Estimated by a model fitted to DFT

Formula; Functional; Remark; Work of separation [J/m²]
cubic Co2MnAl(100) grown on orthorhombic ZrPtGe(001); estimated r²SCAN+rVV10; -; 3.8
cubic YSb(100) grown on orthorhombic YGe(001); estimated r²SCAN+rVV10; -; 1.1
orthorhombic HfGe2(010) grown on tetragonal RbAlF4(001); estimated r²SCAN+rVV10; this method failed a lab check: work of separation; 0.2
Pm-3m ScRh3(100) on Fm-3m LiCl(100); estimated r²SCAN+rVV10; this method failed a lab check: work of separation; 0.7
P-3m1 Ti2O(01-11) on P-3m1 MgBe2N2(10-11); estimated r²SCAN+rVV10; this method failed a lab check: work of separation; 2.6
W(100) [Im-3m] grown on orthorhombic OsAs2(101); estimated r²SCAN+rVV10; this method failed a lab check: work of separation; 4.4
rhombohedral Fe2O3(10-11) grown on orthorhombic NaAlF4(010); estimated r²SCAN+rVV10; -; 0.4
Fm-3m ThN(100) on Pnma Sn2S3(001); estimated r²SCAN+rVV10; this method failed a lab check: work of separation; 2.6
cubic ScRh3(111) grown on cubic SrTiO3(100); estimated r²SCAN+rVV10; this method failed a lab check: work of separation; 1.8
Al3Sc(111) on MgF2(100) (rutile structure); estimated r²SCAN+rVV10; this method failed a lab check: a work of adhesion's change between two substrates; 0.3
P63/m Nb3Se4(10-10) on Pm-3m CoGa(110); estimated r²SCAN+rVV10; -; 1.5
Pm-3m YZn(111) on P4/mmm TiAl(101); estimated r²SCAN+rVV10; -; 2.8
P-3m1 La2O3(0001) on I-42d AgAlSe2(110); estimated r²SCAN+rVV10; -; 0.8
P-6m2 InSe(0001) on P4/nmm PbClF(001); estimated r²SCAN+rVV10; -; 0.2
cubic Al(100) grown on cubic TmTl(100); estimated r²SCAN+rVV10; -; 2.3
cubic Cs2TeCl6(110) grown on orthorhombic Sr3GeO(100); estimated r²SCAN+rVV10; -; 1.4